Approximate values from a learned model for real and hypothetical materials (not calculations)

Al₃Tl₃Fe₂Cu₂Ir₂ (No. 35); ML-r2SCAN; room-temperature resistivity 51 uOhm cm